# Neural-network predictions for known or invented materials

| Crystal | Symmetry | System | Theory | Remark | Result |
|---|---|---|---|---|---|
| a-Te<sub>72</sub>Sb<sub>16</sub>S<sub>12</sub> | - | - | ML-r²SCAN+rVV10 | a learned potential made the glass | Young's modulus 19.9 GPa |
| orthorhombic SiSe<sub>2</sub> (010) with a hexagonal Co (0001) overlayer | - | - | ML-r²SCAN+rVV10 with HSE06 band edges | this method failed a lab check | electron barrier 0.87 eV |
| monoclinic Ca<sub>6</sub>La<sub>3</sub>Rh<sub>6</sub>Ru<sub>3</sub>Ti<sub>8</sub> | Cm | - | ML-r2SCAN | - | bulk modulus 63 GPa |
| chalcopyrite AgInTe<sub>2</sub> (001) with an antifluorite Ir<sub>2</sub>P (100) overlayer | - | - | ML-r²SCAN+rVV10 with HSE06 band edges | this method failed a lab check | electron barrier 0.47 eV |
| a-La<sub>2</sub>O<sub>3</sub>-HfO<sub>2</sub> (38.7 mol% HfO<sub>2</sub>, balance La<sub>2</sub>O<sub>3</sub>) | - | - | ML-r²SCAN+rVV10 | a learned potential made the glass | formation energy -3.72 eV/atom |
| tetragonal BiCa<sub>5</sub>Ir<sub>2</sub> | I4/mcm | - | ML-r2SCAN | - | energy of formation -0.62 eV per atom |
| PtSe<sub>2</sub> monolayer contacted by Au (100) | - | - | ML-r²SCAN+rVV10 with HSE06 band edges | this method failed a lab check | electron barrier 0.86 eV |
| K<sub>0.5</sub>Ag<sub>0.5</sub>TaO<sub>3</sub>/BaHf<sub>0.75</sub>Sn<sub>0.25</sub>O<sub>3</sub> heterojunction on SrTiO<sub>3</sub>(001) | - | - | an ML model of a dielectric-dependent hybrid + SOC | this method failed a lab check | electron barrier from the first layer into the second 2.26 eV |
| tetragonal copper tungsten sulfide | I-42m | Am replacing W, in the growth that favours it most | ML-r²SCAN+rVV10 with HSE06 band edges | further charges may be stable | formation energy with Fermi level in mid gap 2.82 eV |
| TiCu deposited on diamond (110) | - | - | ML-r2SCAN | - | interface energy 2.37 J/m² |
| Tm5ThCo2Ru6Pt | C2 | - | ML-r2SCAN | - | plasma frequency 2.39 eV |
| orthorhombic Mg<sub>2</sub>Nb<sub>2</sub>O<sub>10</sub>Te | Pbca | migration of the Mg interstitial, ion charge: 2, path: the easiest | ML-r²SCAN on a learned potential's paths | - | migration barrier 1.39 eV |
| Ba2Sn3Sb | Fmmm | - | ML-r2SCAN | - | plasma frequency 3.37 eV |
| monoclinic O<sub>9</sub>V<sub>3</sub>Y | P2<sub>1</sub>/m | - | ML-r2SCAN | - | bulk modulus 55 GPa |
| orthorhombic AgSe<sub>3</sub>U | Pnma | - | ML-r2SCAN | without LO-TO splitting | top optical phonon 223 cm⁻¹ |
| Nb4N5 on Si(110), with segregated Ti | - | - | ML-r²SCAN with HSE06 band edges | this method failed a lab check | electron barrier 0.42 eV |